Estimated by a model fitted to DFT

{"formula": "NbPd3 (101)/LaSeF (0001)", "xc": "ML-predicted r2SCAN+rVV10", "remark": "this method failed a lab check: work of separation", "work of separation (WoS) [J/m2]": 1.23}
{"formula": "Cu (110)/Rb2S (111)", "xc": "ML-predicted r2SCAN+rVV10", "remark": "this method failed a lab check: work of separation", "work of separation (WoS) [J/m2]": 0.5}
{"formula": "Nb3Te (111)/Cu (100)", "xc": "ML-predicted r2SCAN+rVV10", "work of separation (WoS) [J/m2]": 3.22}
{"formula": "LiF (100)/Rh2S3 (100)", "xc": "ML-predicted r2SCAN+rVV10", "work of separation (WoS) [J/m2]": 0.31}
{"formula": "P21/m MoTe2(001) on P63/mmc ZrNi3(10-10)", "xc": "ML-predicted r2SCAN+rVV10", "work of separation (WoS) [J/m2]": 1.59}
{"formula": "W2C (010)/GdAlO3 (001)", "xc": "ML-predicted r2SCAN+rVV10", "remark": "this method failed a lab check: work of separation", "work of separation (WoS) [J/m2]": 2.62}
{"formula": "Au (110)/Ac2O3 (01-11)", "xc": "ML-predicted r2SCAN+rVV10", "remark": "this method failed a lab check: work of separation", "work of separation (WoS) [J/m2]": 1.37}
{"formula": "Pm-3m CoAl(111) on C2/m Al2O3(100)", "xc": "ML-predicted r2SCAN+rVV10", "remark": "this method failed a lab check: work of separation", "work of separation (WoS) [J/m2]": 0.95}
{"formula": "HfH2 (101)/AgCd2GaS4 (110)", "xc": "ML-predicted r2SCAN+rVV10", "remark": "this method failed a lab check: work of separation", "work of separation (WoS) [J/m2]": 0.92}
{"formula": "Immm LiC(101) on P-3m1 Sm2O2Se(01-11)", "xc": "ML-predicted r2SCAN+rVV10", "work of separation (WoS) [J/m2]": 0.81}
{"formula": "CaAg (010)/Cr3C2 (001)", "xc": "ML-predicted r2SCAN+rVV10", "work of separation (WoS) [J/m2]": 2.12}
{"formula": "SiO2 (100) [P41212]/BAs (110)", "xc": "ML-predicted r2SCAN+rVV10", "work of separation (WoS) [J/m2]": 2.34}
{"formula": "PtSi (011)/InGaP2 (100) [zincblende (110)]", "xc": "ML-predicted r2SCAN+rVV10", "remark": "this method failed a lab check: work of separation", "work of separation (WoS) [J/m2]": 1.72}
{"formula": "ScSi (001)/Bi2O2Se (101)", "xc": "ML-predicted r2SCAN+rVV10", "remark": "this method failed a lab check: work of separation", "work of separation (WoS) [J/m2]": 1.27}
{"formula": "CuCl (110)/Rb2O (110)", "xc": "ML-predicted r2SCAN+rVV10", "work of separation (WoS) [J/m2]": 0.98}
{"formula": "CuS (0001)/MgO2H2 (0001)", "xc": "ML-predicted r2SCAN+rVV10", "remark": "this method failed a lab check: work of separation", "work of separation (WoS) [J/m2]": 0.38}
{"formula": "CoGa (110)/rhombohedral GeTe (11-20)", "xc": "ML-predicted r2SCAN+rVV10", "remark": "this method failed a lab check: work of separation", "work of separation (WoS) [J/m2]": 1.57}
{"formula": "Ir(001) on YF3(010) (β-YF3 structure)", "xc": "ML-predicted r2SCAN+rVV10", "remark": "this method failed a lab check: a work of adhesion's change between two substrates", "interfacial cleavage energy [J/m2]": 0.48}
{"formula": "Pm-3m TbZn(100) on I-42d SiO2(001)", "xc": "ML-predicted r2SCAN+rVV10", "remark": "this method failed a lab check: work of separation", "work of separation (WoS) [J/m2]": 3.39}
{"formula": "Sb2Te (0001)/CdP2 (100)", "xc": "ML-predicted r2SCAN+rVV10", "remark": "this method failed a lab check: work of separation", "work of separation (WoS) [J/m2]": 0.46}
{"formula": "Sb2AsS2 (20-1)/RbAu (110)", "xc": "ML-predicted r2SCAN+rVV10", "work of separation (WoS) [J/m2]": 0.7}
{"formula": "Fm-3m Ag(100) on P4/mbm Hf3Si2(100)", "xc": "ML-predicted r2SCAN+rVV10", "work of separation (WoS) [J/m2]": 2.59}
{"formula": "YCu5 (10-10)/BaCu4S3 (010)", "xc": "ML-predicted r2SCAN+rVV10", "remark": "this method failed a lab check: work of separation", "work of separation (WoS) [J/m2]": 1.63}
{"formula": "tetragonal HfO2 (100)/ZnSiN2 (010)", "xc": "ML-predicted r2SCAN+rVV10", "work of separation (WoS) [J/m2]": 1.81}